Surrogate-model predictions

1. hafnon (HfSiO4), K at the Hf position neighboring a vacancy on the O sublattice: ML-predicted HSE06 (remark: shallow levels aren't counted) transition level below conduction band (+3/+2) 7.09 eV